formula; symmetry; method; remark; result
Ti2SnO6; P-31m, trigonal; ML-r2SCAN+U+rVV10; without LO-TO splitting; maximum zone-center phonon frequency (no LO-TO splitting) 739 cm-1
AlGaAg12Au6; Cm; ML-r²SCAN; -; bulk modulus 116 GPa